Approximate values: calculated results with some random noise added.

When an amorphous Ti0.62Si0.38 contact on Si (sample 1) with Sn in place of the Si atom at site 7 in the film (adjacent to 7 Ti and 2 Si) is treated with approximate r²SCAN (VASP, relaxed, spin orbit: False), the E_seg relative to the bulk is about 0.40 eV.
The (+/0) defect level above the top of the valence band for C on O's site next to C on O's site in monoclinic HfO2 (P21/c) (remark: a level of C_O–C_O may be missing), according to approximate PBE0, is 4.04 eV.
With the approximate HSE06 functional, the association energy (neutral defects, positive means attraction) for the Zn–H complex (Zn_Ga–H_i) in gallium(III) nitride works out to 3.7 eV.
The activation energy of diffusion that approximate r2SCAN assigns to the Mg–vacancy pair moving on the Ag sublattice in elemental silver is about 1.19 eV.
The approximate HSE06 data give the interfacial segregation energy relative to bulk GaAs for Be_Al or Be_Ga at the Al0.25Ga0.75As/GaAs(001) interface (1.56×10¹⁴ cm⁻²) as about 0.03 eV.
The approximate PBE0 functional places the (0/2−) defect level above the top of the valence band for Ca on Hf's site next to S on O's site in monoclinic HfO2 (P21/c) at 3.60 eV.
According to approximate HSE06, the (−/3−) defect level below the bottom of the conduction band for the vacancy–H complex (v_O–H_i) in α-aluminum oxide equals -0.23 eV.
The association energy (EF = Ev + Eg/2, positive means attraction) obtained with approximate HSE06 for the Cl–Sr complex (Cl_O–Sr_Zr) in monoclinic zirconium dioxide is 1.32 eV.
This section concerns the Cl–Mg complex (Cl_O–Mg_Cu) in copper(I) oxide (Pn-3m) (remark: Cl_O–Mg_Cu can rearrange into a lower defect), whose (2+/+) defect level below the bottom of the conduction band in approximate HSE06 is about 1.54 eV.
Result for Ca3Sr on amorphous Al2O3 (remark: a learned potential made the glass), approximate r2SCAN level, unrelaxed Wad: 2.92 J/m2.
